Surrogate-model predictions for real and hypothetical materials

| Formula | Space group | Case | Theory | Remark | Result |
|---|---|---|---|---|---|
| Ta5B6 on CdTe(110) | - | - | ML-r2SCAN with HSE06 band edges | this method failed a lab check | Schottky barrier to the conduction band -0.03 eV |
| Cs2KInCl6 | R-3m | - | ML-r2SCAN+rVV10 | - | valence-band hole effective mass 4.6 m_e |
| Ag2HfF6 (silver hafnium fluoride) | P-62m | - | ML-r2SCAN | - | electron effective mass m* 0.54 m_e |
| AgCrTiS4 (silver chromium titanium sulfide) | Cm | - | ML-r2SCANh | - | static dielectric constant 43.4 |
| Ni5Ga2Sb (nickel gallium antimonide) | Pbam | - | ML-r2SCAN | - | predicted band gap 0.00 eV |
| Y3TaO7 (yttrium tantalum oxide) | Cmcm | - | ML-r2SCAN | - | ion-clamped dielectric constant 4.27 |
| tetragonal Cr5B3 (101) grown on tetragonal SnO2 (100) | - | - | ML-r2SCAN+rVV10 | this method failed a lab check | work per unit area to separate the interface into two free surfaces 3.51 J/m² |
| BL CaBr2O4 | - | - | ML-r2SCAN+rVV10 | this method failed a lab check | energy per unit area required to separate the layers 0.364 J/m² |
| Sc10P5Ir2Ru3 | P2/m | - | ML-r2SCAN | - | heat of formation -1.19 eV/atom |
| rhombohedral ScCl3 (0001)/tetragonal Cu2S (102) heterojunction | - | - | ML-r2SCAN+rVV10 with HSE06 band edges | - | valence-band offset (ScCl3 minus Cu2S) -3.43 eV |
| CoAl (110)–NaCl (001) interface | - | - | ML-r2SCAN+rVV10 | this method failed a lab check | reversible work per unit area to separate the interface into two free surfaces 0.30 J/m² |
| KCo2S3 (potassium cobalt sulfide) | P2_1/m | - | ML-r2SCAN | - | heat of formation -0.70 eV/atom |
| BaNiIrP2 (barium nickel iridium phosphide) | Pmma | - | ML-r2SCAN | - | G-modulus 41.6 GPa |
| Ir2P/InAs (100) | - | - | ML-r2SCAN | - | interfacial energy 0.93 J/m² |
| MgCd2ZnSe4 (magnesium cadmium zinc selenide) | I-4 | Li replacing Mg (Li_Mg) | ML-HSE06 | further charges may be stable | acceptor ionization energy (−1/0) 0.24 eV |
| Ba2H2Te | I4/mmm | - | ML-HSE06 | - | predicted band gap 2.41 eV |